Surrogate-model predictions for materials that may not exist.

When K5Pu2U3Cl5O15 in P-4 is calculated with ML-r2SCAN+rVV10, the E_form is -2.78 eV/atom. When ZrNiGe2 in P4/nmm is calculated with ML-r²SCAN, the E_form is -0.60 eV/atom.